Task: estimate the ML-r2SCAN+U result for rhombohedral Al2InGeO6 in R-3, No. 148.
Answer: electron band mass 0.85 m0

Q: What does ML-DFT-r2SCAN give for triclinic Ba2SbF in P-1, No. 2?
A: The electron band mass is 0.73 m0.